{"formula": "SnNa2SrSe4", "sg": "R3", "case": "Cr incorporated on the Sn sublattice (CrSn)", "xc": "ML-HSE06", "remark": "further charges may be stable", "transition level above valence band (0/-1) [eV]": 1.29}
{"formula": "TaScSr2S6", "sg": "P2_1/c", "case": "Ti incorporated on the Ta sublattice (TiTa)", "xc": "ML-HSE06", "remark": "further charges may be stable", "transition level above valence band (0/-1) [eV]": 0.20}